Values estimated by a neural network for real and hypothetical materials

When ZrTaSi in No. 127 is calculated with ML-r2SCAN, the modulus of elasticity in shear is 101 GPa.
When VB3 in No. 221 is calculated with ML-r2SCAN, the modulus of elasticity in shear is 233 GPa.
When WGdBaKO6 in No. 216 is calculated with ML-r2SCAN, the modulus of elasticity in shear is 75 GPa.
When Pt2Bi4Ni7ZnSe2 in No. 63 is calculated with ML-r2SCAN, the modulus of elasticity in shear is 30 GPa.
We ran ML-r²SCAN+rVV10 on Sn3Sc in No. 63 and found that its modulus of elasticity in shear is 39 GPa.
When Sn2SiTe6 in No. 15 is calculated with ML-r²SCAN+rVV10, the modulus of elasticity in shear is 9 GPa.
When AlZnSr in No. 74 is calculated with ML-r2SCAN, the modulus of elasticity in shear is 31 GPa.
We ran ML-r2SCAN on Li5Zr3S8 in R-3m and found that its modulus of elasticity in shear is 39 GPa.
We ran ML-r²SCAN+rVV10 on Al11Ac3 in No. 71 and found that its modulus of elasticity in shear is 44 GPa.
When Lu2Te5O13 in No. 2 is calculated with ML-r²SCAN+D4, the modulus of elasticity in shear is 36 GPa.
We ran ML-r2SCAN on MoAl2O6 in No. 162 and found that its modulus of elasticity in shear is 170 GPa.
We ran ML-r2SCAN on GaCoTaLi in No. 216 and found that its modulus of elasticity in shear is 106 GPa.
When FeMg6Te2 in No. 189 is calculated with ML-r2SCAN, the modulus of elasticity in shear is 22 GPa.
When CoTa3B7 in No. 63 is calculated with ML-r2SCAN, the modulus of elasticity in shear is 209 GPa.
We ran ML-r²SCAN+rVV10 on ZrCr2Te6 in No. 12 and found that its modulus of elasticity in shear is 13 GPa.
We ran ML-r2SCAN on PtPdNi2V in No. 11 and found that its modulus of elasticity in shear is 82 GPa.
We ran ML-r²SCAN+U on Ba3Mn2IrO9 in P63mc and found that its modulus of elasticity in shear is 52 GPa.
We ran ML-r2SCAN on MnScLaCa6 in No. 65 and found that its modulus of elasticity in shear is 12 GPa.
When AlIn4Zn3Cu2 in No. 115 is calculated with ML-r2SCAN, the modulus of elasticity in shear is 28 GPa.
We ran ML-r2SCAN on BaZn(CN2)2 in Pbca and found that its modulus of elasticity in shear is 20 GPa.
We ran ML-r2SCAN on Mo3VSn3SbO16 in No. 56 and found that its modulus of elasticity in shear is 20 GPa.
When Ti3LaSr2H3O6 in No. 156 is calculated with ML-r2SCAN, the modulus of elasticity in shear is 74 GPa.
We ran ML-r2SCAN on ScNb in No. 51 and found that its modulus of elasticity in shear is 35 GPa.
When CoFeNb2GeSb in No. 24 is calculated with ML-r²SCAN+rVV10, the modulus of elasticity in shear is 100 GPa.